junction between CdSe and Zn0.9375Mg0.0625Te (substrate: ZnTe(001)) by ML-HSE06 + spin-orbit coupling (remark: this method failed a lab check) -> valence-band edge of CdSe above that of Zn0.9375Mg0.0625Te -0.7 eV
junction between Al0.3125Ga0.6875As0.25Sb0.75 and In0.3125Al0.6875As0.9375P0.0625 (substrate: GaSb(110)) by ML-HSE06 + spin-orbit coupling (remark: this method failed a lab check) -> valence-band edge of Al0.3125Ga0.6875As0.25Sb0.75 above that of In0.3125Al0.6875As0.9375P0.0625 0.6 eV
junction between Al0.0625Ga0.9375Sb and In0.375Al0.625Sb (substrate: In0.0625Ga0.9375Sb(001)) by ML-HSE06 + spin-orbit coupling (remark: this method failed a lab check) -> valence-band edge of Al0.0625Ga0.9375Sb above that of In0.375Al0.625Sb 0.1 eV
junction between In0.375Al0.125Ga0.5P and In0.9375Ga0.0625As0.125P0.875 (substrate: GaAs(001)) by ML-HSE06 + spin-orbit coupling (remark: this method failed a lab check) -> valence-band edge of In0.375Al0.125Ga0.5P above that of In0.9375Ga0.0625As0.125P0.875 -0.3 eV
junction between GaAs0.5P0.5 and Al0.4375Ga0.5625As0.5625Sb0.4375 (substrate: GaAs(110)) by ML-HSE06 + spin-orbit coupling (remark: this method failed a lab check) -> valence-band edge of GaAs0.5P0.5 above that of Al0.4375Ga0.5625As0.5625Sb0.4375 -0.6 eV
ZnS0.625Se0.125Te0.25/ZnSe on GaP(001) by ML-HSE06 + spin-orbit coupling (remark: this method failed a lab check) -> valence-band edge of ZnS0.625Se0.125Te0.25 above that of ZnSe 0.2 eV
junction between In0.25Ga0.75As0.3125Sb0.6875 and In0.8125Al0.1875As (substrate: InP(001)) by ML-HSE06 + spin-orbit coupling (remark: this method failed a lab check) -> valence-band edge of In0.25Ga0.75As0.3125Sb0.6875 above that of In0.8125Al0.1875As 0.7 eV
junction between In0.8125Ga0.1875As0.6875P0.3125 and In0.25Al0.75As0.75Sb0.25 (substrate: InAs0.3125P0.6875(001)) by ML-HSE06 + spin-orbit coupling (remark: this method failed a lab check) -> valence-band edge of In0.8125Ga0.1875As0.6875P0.3125 above that of In0.25Al0.75As0.75Sb0.25 0.0 eV